These calculated values have been blurred a little, so none is exact

Task: estimate the approximate HSE06 hybrid DFT result for the (C_O + Ti_Hf) complex in monoclinic HfO₂ (P2₁/c).
Answer: binding energy (C_O⁻² + Ti_Hf⁰ -> (C_O-Ti_Hf)⁻², energy released on pairing) 1.05 eV

Q: What does approximate HSE06 hybrid DFT give for Ge on Zr's site next to N on O's site in monoclinic ZrO2 (P21/c)?
A: The binding energy (Ge_Zr⁰ + N_O⁺⁴ -> (Ge_Zr-N_O)⁺⁴, energy released on pairing) is 0.97 eV.

Task: estimate the approximate HSE06 hybrid DFT result for the (Y_Al + Zr_Al) complex in α-Al₂O₃ (R-3c) (remark: some electrons of Y_Al–Zr_Al(-3) may be the host's own).
Answer: binding energy (Y_Al⁰ + Zr_Al⁻¹ + 2 e⁻ -> (Y_Al-Zr_Al)⁻³, energy released on pairing) 0.88 eV

Q: What does approximate HSE06 hybrid DFT give for the (Mg_Ga + Gaᵢ) complex in wurtzite GaN (remark: Mg_Ga–Ga_i(+2) has rearranged away from the named sites)?
A: The binding energy (Mg_Ga⁻¹ + Gaᵢ⁺³ -> (Mg_Ga-Gaᵢ)⁺², energy released on pairing) is 4.05 eV.